Neural-network predictions for materials that may not exist (not simulated directly)

| Crystal | Space group | Theory | Poisson's ratio σ |
|---|---|---|---|
| Zn5Co | Cmmm, no. 65 | ML-r2SCAN meta-GGA | 0.32 |
| TiAg4Sc5 | P4/mmm, no. 123 | ML-r2SCAN meta-GGA | 0.32 |